| formula | space group | system | functional | result |
|---|---|---|---|---|
| Sb₃AsTe₆ | Pmc2₁ | (010) facet, from the bulk band edges | ML-r2SCAN+rVV10 | ionization potential 4.83 eV |
| PbCu2O2 | C2/c | Cu migration by the interstitial mechanism, charge: 1, path: the easiest | ML-r2SCAN on a learned potential's paths | migration barrier 0.27 eV |